Neural-network predictions for known or invented materials (not calculations):

[ML-r2SCAN+rVV10 shifted to the HSE06 gap] Ca3TaPBr2F6 in Pm: direct absorption edge (α = 10 μm⁻¹) = 3.66 eV
[ML-r2SCAN shifted to the HSE06 gap] Cd1 Mg1 Te2 in Pmn2₁: direct absorption edge (α = 10 μm⁻¹) = 3.36 eV
[ML-r2SCAN shifted to the HSE06 gap] Cs(H2SO4)(HSO4) in P21/c: direct absorption edge (α = 10 μm⁻¹) = 9.54 eV
[ML-r2SCAN shifted to the HSE06 gap] Cs2 Li1 Na1 S2 in Ibam: direct absorption edge (α = 10 μm⁻¹) = 4.37 eV